body-centered cubic molybdenum, dilute Sn dopant
functional: ML-r²SCAN
E_sol relative to the pure solute element: 0.58 eV

Mn (I-43m), dilute W solute
functional: ML-r²SCAN
E_sol relative to the pure solute element: 0.30 eV